Machine-learning estimates, not calculations

When RuO2 (100) grown on Ni3P (110) is calculated with ML-predicted r2SCAN+rVV10, the interfacial work of separation is 1.7 J/m^2.
When cubic ZrO2 (110) grown on Lu2WO6 (001) is calculated with ML-predicted r2SCAN+rVV10, the interfacial work of separation is 3.2 J/m^2.
When t-ZrO2 (100) grown on AlN (11-20) is calculated with ML-predicted r2SCAN+rVV10, the interfacial work of separation is 2.1 J/m^2.
When Co2Si (100) grown on PbF2 (111) is calculated with ML-predicted r2SCAN+rVV10 (remark: this method failed a lab check: work of separation), the interfacial work of separation is 1.1 J/m^2.
We ran ML-predicted r2SCAN+rVV10 on the CoSi2 (111)–Os (0001) interface (remark: this method has passed no lab check, and failed one on pairs that react) and found that its interfacial work of separation is 4.5 J/m^2.
When LiPd (10-10) grown on ZrS2 (0001) is calculated with ML-predicted r2SCAN+rVV10 (remark: this method failed a lab check: work of separation), the interfacial work of separation is 1.4 J/m^2.
When GeS2 (001) grown on CeO2 (111) is calculated with ML-predicted r2SCAN+rVV10, the interfacial work of separation is 0.3 J/m^2.
We ran ML-predicted r2SCAN+rVV10 on LiZnP (110) grown on PtO2 (100) and found that its interfacial work of separation is 2.3 J/m^2.